At the ML-r²SCAN level, ReGa7Al24N32 (space group Cm) shows a shear modulus of 121 GPa. At the ML-r2SCAN+rVV10 level, a cubic ZrB₁₂(110)/monoclinic Ba₂TiO₄(001) junction (remark: this method failed a lab check) shows an ideal work of separation of 1.64 J/m². According to ML-r²SCAN, Ba3Ga2(HPO3)6 (space group C2/c) has a compression modulus of 48.0 GPa. At the ML-r2SCAN+rVV10 level, BaHfS3 (space group R-3c) shows a r2SCAN-BTE orientationally averaged lattice thermal conductivity at 300 K in the isotopically pure limit of 2.05 W m⁻¹ K⁻¹. At the ML-r²SCAN level, tetragonal BePdSe₂(1 1 4) surface (space group P4₂/mmc, no. 131) shows an IP of 5.77 eV. At the ML-r2SCAN+rVV10 level, an Al(100) contact to 1L-α-In₂Se₃ (tetrahedral In down) shows an unrelaxed work of adhesion of 0.29 J/m². At the ML-HSE06 level, C11H14N4 (space group P-1) shows a predicted energy band gap of 4.03 eV. At the ML-r2SCAN+rVV10 level, orthorhombic chromium germanium telluride(0 1 0) surface (space group Cmc2₁, no. 36) shows a surface energy of 0.18 J/m².